Rough figures, taken from calculations and perturbed at random

According to approximate r2SCAN, N_int(+3) in tetragonal SrTiO3 has a migration barrier (within the (0 0 1) plane) of 0.2 eV.
According to approximate HSE06, a B_Si substitution next to Ti on the Si site in β-Si3N4 (P63/m) has a binding energy (attraction positive) for B_Si(-1) + Ti_Si(-1) → B_Si–Ti_Si(-2) of -0.45 eV.
At the approximate HSE06 level, Li occupying one Ga site adjacent to a vacancy on the N sublattice in wurtzite GaN (P63mc) shows a binding energy of the -1 complex of 2 eV.
At the approximate HSE06 level, the nearest-neighbour configuration of Hf at a site normally held by Ga and a vacancy on the Ga sublattice in monoclinic Ga2O3 (remark: Hf_Ga–v_Ga can rearrange into a lower defect) shows a transition level above valence band (0/-2) of 1.22 eV.
According to approximate HSE06, the nearest-neighbour pair of a vacant P site and Zn substituting for Ga in zinc-blende GaP (F-43m) has a E(0/-1) − E_VBM of 1.53 eV.
According to approximate HSE06, Sn on the Hf sublattice and S substituting for O on neighbouring sites in monoclinic HfO2 (remark: a level of S_O–Sn_Hf may be missing) has an energy of the +2/0 transition below the conduction band bottom of 3.39 eV.
At the approximate HSE06 level, As on Si's site next to interstitial O in 4H-SiC shows an energy gain upon As_Si(+1) + O_i(0) → As_Si–O_i(+1) of 0.11 eV.
According to approximate HSE06, the nearest-neighbour pair of the Ge-on-Al substitution and one Hf atom in place of a host Al atom in wurtzite AlN has a stabilization energy of the pair in Ge_Al(-1) + Hf_Al(+1) → Ge_Al–Hf_Al(0) of 1 eV.
At the approximate HSE06 level, an O atom at an interstitial site beside Ga substituting for In in bixbyite In2O3 shows a binding energy of the complex formed via Ga_In(0) + O_i(0) → Ga_In–O_i(0) of 0.18 eV.
At the approximate HSE06 level, interstitial N in charge state -1 in bulk 2H-WSe2 shows a diffusion barrier (within the (0 0 1) plane) of 2.14 eV.
At the approximate HSE06 level, a P_Si substitution beside F substituting for O in sinoite (Si2N2O) shows a binding energy when E_F lies at mid-gap of 1.21 eV.
According to approximate HSE06, Al on Zn's site next to a vacancy of O in crystalline InGaZnO4, with Ga and Zn ordered in rows has a charge-neutral pair binding energy of -0.68 eV.
At the approximate r2SCAN level, the -3 state of the Y_La-V_La pair in La2O3 (P-3m1) (hexagonal) shows a migration enthalpy (within the (0 0 1) plane) of 2.27 eV.
At the approximate HSE06 level, the first-neighbour pair formed by one N atom in place of a host O atom and C occupying one O site in monoclinic ZrO2 (P21/c) (remark: C_O(+6) may not be converged; a level of C_O–N_O may be missing) shows an energy lowering upon pairing, C_O(+6) + N_O(-1) → C_O–N_O(+5) of 3.39 eV.
At the approximate HSE06 level, C on Al's site next to Mg on Al's site in corundum (Al2O3) (remark: C_Al–Mg_Al(-5) has rearranged away from the named sites; the host may rearrange around C_Al–Mg_Al(-5); some electrons of C_Al–Mg_Al(-5) may be the host's own; C_Al–Mg_Al(-5) may not be converged; C_Al–Mg_Al(-6) can rearrange into a lower defect; C_Al–Mg_Al(-6) has rearranged away from the named sites; the host may rearrange around C_Al–Mg_Al(-6); some electrons of C_Al–Mg_Al(-6) may be the host's own; C_Al–Mg_Al(-6) may not be converged) shows a thermodynamic charge transition level (-5/-6) from the valence band of 8.11 eV.
According to approximate HSE06, boron substituting for nitrogen paired with a silicon atom occupying a boron site in bulk hexagonal BN has a binding energy of the complex formed via B_N(-1) + Si_B(0) → B_N–Si_B(-1) of 1.96 eV.